# Surrogate-model predictions for real and hypothetical materials (not calculations)

O18 Sb1 Ta3 Ti4 [P1]
functional: ML-DFT (r2SCAN)
bulk modulus: 188 GPa